Output of a DFT surrogate for real and hypothetical materials (not simulated directly):

Task: estimate the ML-r2SCAN+rVV10 result for Te3SeO8 (P-1).
Answer: vib. free energy (100 K) 59.5 meV atom⁻¹

Task: estimate the ML-r2SCAN result for BaSb2Te4 (C2/m).
Answer: vib. free energy (100 K) 4.4 meV atom⁻¹

Task: estimate the ML-r2SCAN result for ZnCa3Ge5O14 (P321).
Answer: vib. free energy (100 K) 68.4 meV atom⁻¹

Q: What does ML-r2SCAN give for CsZn4Al3O9 (P2/c)?
A: The vib. free energy (100 K) is 68.4 meV atom⁻¹.

Task: estimate the ML-r2SCAN result for LaSnAsO (P4/nmm).
Answer: vib. free energy (100 K) 26.3 meV atom⁻¹

Q: What does ML-r2SCAN+U+rVV10 give for C4H6CuO6 (P21/c)?
A: The vib. free energy (100 K) is 186.4 meV atom⁻¹.

Q: What does ML-r2SCAN give for HfRbF5 (Cmce)?
A: The vib. free energy (100 K) is 43.5 meV atom⁻¹.

Q: What does ML-r2SCAN+U give for Fe3YSr2O8 (P-1)?
A: The vib. free energy (100 K) is 56.5 meV atom⁻¹.

Task: estimate the ML-r2SCAN result for CaSi4O9 (P-6c2).
Answer: vib. free energy (100 K) 97.6 meV atom⁻¹

Q: What does ML-r2SCAN+rVV10 give for Mo2OS3 (P3m1)?
A: The vib. free energy (100 K) is 59.0 meV atom⁻¹.

Q: What does ML-r2SCAN+U give for Co4Ti3CaO12 (Im-3)?
A: The vib. free energy (100 K) is 73.4 meV atom⁻¹.

Q: What does ML-r2SCAN give for GaZn4Al3SeN4O3 (P4_1)?
A: The vib. free energy (100 K) is 70.5 meV atom⁻¹.

Q: What does ML-r2SCAN give for BaSr2TiO5 (Immm)?
A: The vib. free energy (100 K) is 49.2 meV atom⁻¹.

Q: What does ML-r2SCAN+rVV10 give for VSb3S8 (R-3m)?
A: The vib. free energy (100 K) is 34.8 meV atom⁻¹.

Q: What does ML-r2SCAN give for Ag6Cu3AlMn2 (Pm-3m)?
A: The vib. free energy (100 K) is 19.3 meV atom⁻¹.

Q: What does ML-r2SCAN give for InGeTaO6 (P312)?
A: The vib. free energy (100 K) is 70.5 meV atom⁻¹.